Provenance: each value below was estimated by a machine-learned model emulating the named method, and none was calculated or measured. Some random noise has been added.

The ML-r2SCAN functional places the solute segregation energy (energy with the dopant at its preferred interface site less that with it in the semiconductor) for an interstitial Na atom where amorphous Al0.7Ca0.3O1.35 meets SiGe3(001) (remark: an idealized interface; a learned potential made the glass) at -2.1 eV.
The entry for the Pd interstitial at the amorphous Zr0.6Tm0.4O1.54N0.17/Si(001) interface (remark: an idealized interface; a learned potential made the glass) records the ML-r2SCAN interface segregation energy as -0.9 eV.
In the case of the first-neighbour pair formed by Y at a site normally held by Zr and one Fe atom in an interstitial position in monoclinic ZrO2, the binding energy (neutral pair relative to its separate neutral parts, positive if bound) from ML-HSE06 is 4.7 eV.
The ML-r2SCAN data give the interfacial segregation energy for interstitial vanadium at an interface site in the amorphous Mg0.8Al0.2O1.1/Si(001) stack (remark: an idealized interface; a learned potential made the glass) as 0.3 eV.
The value we adopt for the ML-r2SCAN interface segregation energy of the Ni2Si/Ge(111) heterointerface hosting a substitutional C atom (remark: an idealized interface) is about 0.0 eV.
The value we adopt for the ML-HSE06 trap binding energy (last interstitial only, all species neutral, positive if trapped) of the defect in silicon made by adding an extra Cu atom between lattice sites to the vacancy-dopant cluster CV is 4.0 eV.
Modelling an extra Ag atom between lattice sites and the V_Si defect side by side in Si2N2O with ML-HSE06, one finds that the binding energy (cost of moving the two defects far apart, all species neutral) is about 6.74 eV.
Estimated relaxed work of adhesion for a layer of Rh(111) on a substrate of rutile-type MgF2(101) with 4.9 atoms of Cl per square nanometre sandwiched between them (remark: this method failed a lab check: a work of adhesion's change between two substrates) (ML-r2SCAN+rVV10): 0.4 J/m².
For the bulk-to-interface transfer energy (dopant energy at the best interface site minus that in the semiconductor) for Be on a host lattice site at the amorphous Ga2O3/Si3Ge(001) interface (remark: an idealized interface; a learned potential made the glass), the ML-r2SCAN value is about -0.4 eV.
Estimated defect-pair binding energy for the nearest-neighbour configuration of a single Sb atom replacing Ge and one Pd atom in an interstitial position in SiGe, ordered as zinc blende (the real alloy is random) (remark: all defects neutral) (ML-HSE06): 0.7 eV.
Next is a cluster of one Bi substituted next to a vacancy in germanium with one vanadium atom in an interstitial position attached, where ML-HSE06 puts the interstitial detachment energy (cost of moving the added interstitial far from the cluster, all species neutral) at 2.57 eV.
According to ML-r2SCAN, the segregation energy (best interface site versus semiconductor bulk, negative values favour pile-up) for interstitial Ta at the boundary between Si(001) and a film of CaGe (remark: an idealized interface) equals -1.3 eV.
For the relaxed film-substrate work of separation for Cu(001) on rhombohedral oxyfluoride-type YOF(0001) with 10.7 Cr atoms per square nanometre where the two meet (remark: not checked against measurements), the ML-r2SCAN value is 0.7 J/m2.
